At the ML-DFT (r2SCAN) level, orthorhombic YAl4N5 (Cmc21) shows a ZPE of 88 meV per atom.
At the ML-r²SCAN+U level, trigonal NiCoMoO6 (P-31c) shows a ZPE of 73.6 meV per atom.
According to ML-r²SCAN+rVV10, triclinic RuN4O4F6 (P-1) has a ZPE of 91 meV per atom.
At the ML-r²SCAN+U level, Ba3CoRhO6 (P-1) shows a ZPE of 48.6 meV per atom.
At the ML-DFT (r2SCAN) level, monoclinic Al3ONSe2 (C2/m) shows a ZPE of 65.2 meV per atom.
According to ML-DFT (r2SCAN), Sc6MnSn2S14 (P3) has a ZPE of 39.8 meV per atom.
At the ML-DFT (r2SCAN) level, orthorhombic KNd2CuS4 (Cmcm) shows a ZPE of 31.0 meV per atom.
At the ML-DFT (r2SCAN) level, orthorhombic BaZn2Se3 (Immm) shows a ZPE of 22.3 meV per atom.
According to ML-r²SCAN+rVV10, orthorhombic TeO3 (Pnma) has a ZPE of 78 meV per atom.
At the ML-r²SCAN+U level, trigonal ZnSrSbO6 (P-31c) shows a ZPE of 60.6 meV per atom.
According to ML-DFT (r2SCAN), Ba3ZrCd5MoO12 (C2/m) has a ZPE of 47.7 meV per atom.
According to ML-DFT (r2SCAN), monoclinic BaMg2Ga2N4 (Cm) has a ZPE of 65.1 meV per atom.